Learned estimates of DFT results for known or invented materials (not simulated directly):

With ML-r2SCAN+rVV10, we obtain for a Bi₂O₃(101̄)/CdZnTe₂(112) [zincblende (110)] stack (remark: this method failed a lab check) a W_sep of 0.40 J/m^2.